According to ML-HSE06 + spin-orbit coupling, AlxGa1−xP (x = 0.8125)/AlxGa1−xAs (x = 0.5), (110) orientation, at the in-plane lattice constant of Al0.25Ga0.75P (remark: this method failed a lab check) has a hole barrier from the first layer into the second of -0.97 eV.
At the ML-r2SCAN+rVV10 with HSE06 band edges level, Aem2 Ta3S2(010) on Fm-3m BaF2(110) (remark: this method failed a lab check) shows an electron barrier of 4.97 eV.